Values estimated by a neural network for materials that may not exist

Nd3ONS2 (C2/m, No. 12) by ML-r2SCAN shifted to the HSE06 gap → limiting efficiency of a 0.5-micrometre-thick solar cell based on the direct absorption spectrum 2.7 %
Mg4TeS7 (F-43m, No. 216) by ML-r2SCAN shifted to the HSE06 gap → limiting efficiency of a 0.5-micrometre-thick solar cell based on the direct absorption spectrum 21.5 %
NaBi5Ta4O18 (Cm, No. 8) by ML-r2SCAN shifted to the HSE06 gap → limiting efficiency of a 0.5-micrometre-thick solar cell based on the direct absorption spectrum 0.0 %
Cr3MoO6 (R-3, No. 148) by ML-r2SCAN+U shifted to the HSE06 gap → limiting efficiency of a 0.5-micrometre-thick solar cell based on the direct absorption spectrum 9.7 %
LiMnRhO4 (P3121) by ML-r2SCAN+U shifted to the HSE06 gap → limiting efficiency of a 0.5-micrometre-thick solar cell based on the direct absorption spectrum 11.6 %
La3BiO4I4 (Amm2, No. 38) by ML-r2SCAN shifted to the HSE06 gap with spin–orbit coupling → limiting efficiency of a 0.5-micrometre-thick solar cell based on the direct absorption spectrum 2.1 %
TmV3O9 (C2/c, No. 15) by ML-r2SCAN shifted to the HSE06 gap → limiting efficiency of a 0.5-micrometre-thick solar cell based on the direct absorption spectrum 0.0 %
GeW2O6 (P-1, No. 2) by ML-r2SCAN+U shifted to the HSE06 gap → limiting efficiency of a 0.5-micrometre-thick solar cell based on the direct absorption spectrum 22.8 %
TlCr2O8(NO2) (C2/m) by ML-r2SCAN+U+rVV10 shifted to the HSE06 gap → limiting efficiency of a 0.5-micrometre-thick solar cell based on the direct absorption spectrum 1.3 %
SbSe2I6 (P-1, No. 2) by ML-r2SCAN+rVV10 shifted to the HSE06 gap → limiting efficiency of a 0.5-micrometre-thick solar cell based on the direct absorption spectrum 25.3 %
ZnIn2SnP4 (I-42m, No. 121) by ML-r2SCAN shifted to the HSE06 gap with spin–orbit coupling → limiting efficiency of a 0.5-micrometre-thick solar cell based on the direct absorption spectrum 29.1 %
As17H8Br2F4O2 (P-1, No. 2) by ML-r2SCAN+rVV10 shifted to the HSE06 gap → limiting efficiency of a 0.5-micrometre-thick solar cell based on the direct absorption spectrum 19.7 %
ZnAuF7 (Pmma, No. 51) by ML-r2SCAN+rVV10 shifted to the HSE06 gap → limiting efficiency of a 0.5-micrometre-thick solar cell based on the direct absorption spectrum 1.2 %
Cs2EuMgSb2 (P-4m2, No. 115) by ML-r2SCAN shifted to the HSE06 gap → limiting efficiency of a 0.5-micrometre-thick solar cell based on the direct absorption spectrum 26.1 %
MgSbO2I (Cmcm, No. 63) by ML-r2SCAN shifted to the HSE06 gap → limiting efficiency of a 0.5-micrometre-thick solar cell based on the direct absorption spectrum 0.3 %
KTlCl4 (I41/a) by ML-r2SCAN+rVV10 shifted to the HSE06 gap → limiting efficiency of a 0.5-micrometre-thick solar cell based on the direct absorption spectrum 0.5 %
Cs2RbLaBr6 (P21/c) by ML-r2SCAN+rVV10 shifted to the HSE06 gap → limiting efficiency of a 0.5-micrometre-thick solar cell based on the direct absorption spectrum 0.0 %
Ca2MnS3 (P-1) by ML-r2SCAN+rVV10 shifted to the HSE06 gap → limiting efficiency of a 0.5-micrometre-thick solar cell based on the direct absorption spectrum 1.3 %
Ge2Bi2(SeO3)3F2 (Cm) by ML-r2SCAN shifted to the HSE06 gap with spin–orbit coupling → limiting efficiency of a 0.5-micrometre-thick solar cell based on the direct absorption spectrum 0.5 %
Be8TeSe7O24 (P21/m) by ML-r2SCAN+rVV10 shifted to the HSE06 gap → limiting efficiency of a 0.5-micrometre-thick solar cell based on the direct absorption spectrum 0.0 %
Ra6AsP2N (P21/c) by ML-r2SCAN+rVV10 shifted to the HSE06 gap → limiting efficiency of a 0.5-micrometre-thick solar cell based on the direct absorption spectrum 23.6 %
CrSb2O5N (Cmmm, No. 65) by ML-r2SCAN+U shifted to the HSE06 gap → limiting efficiency of a 0.5-micrometre-thick solar cell based on the direct absorption spectrum 5.4 %
CaHg8Zn7O16 (C2/m, No. 12) by ML-r2SCAN shifted to the HSE06 gap → limiting efficiency of a 0.5-micrometre-thick solar cell based on the direct absorption spectrum 3.2 %
Cs2P3Se6 (P2_1/c, No. 14) by ML-r2SCAN+rVV10 shifted to the HSE06 gap → limiting efficiency of a 0.5-micrometre-thick solar cell based on the direct absorption spectrum 9.6 %
Pa(SO4)2F (P-3m1, No. 164) by ML-r2SCAN shifted to the HSE06 gap → limiting efficiency of a 0.5-micrometre-thick solar cell based on the direct absorption spectrum 1.0 %
NaTlO2 (R-3m, No. 166) by ML-r2SCAN shifted to the HSE06 gap → limiting efficiency of a 0.5-micrometre-thick solar cell based on the direct absorption spectrum 11.5 %
ThH2S (Pmmn, No. 59) by ML-r2SCAN shifted to the HSE06 gap → limiting efficiency of a 0.5-micrometre-thick solar cell based on the direct absorption spectrum 3.7 %
Gd3MgBiS7 (P6_3, No. 173) by ML-r2SCAN shifted to the HSE06 gap → limiting efficiency of a 0.5-micrometre-thick solar cell based on the direct absorption spectrum 7.4 %
Ba5Sr2V7ClO24 (P6_3/m, No. 176) by ML-r2SCAN shifted to the HSE06 gap → limiting efficiency of a 0.5-micrometre-thick solar cell based on the direct absorption spectrum 0.1 %
Ra2Sc2(B2O5)(BO3)2 (P2/c, No. 13) by ML-r2SCAN shifted to the HSE06 gap → limiting efficiency of a 0.5-micrometre-thick solar cell based on the direct absorption spectrum 0.0 %
queitite (Pb4Zn2Si3O11(SO4)) by ML-r2SCAN shifted to the HSE06 gap → limiting efficiency of a 0.5-micrometre-thick solar cell based on the direct absorption spectrum 0.0 %
RaBeP2O7 (P-1, No. 2) by ML-r2SCAN shifted to the HSE06 gap → limiting efficiency of a 0.5-micrometre-thick solar cell based on the direct absorption spectrum 0.0 %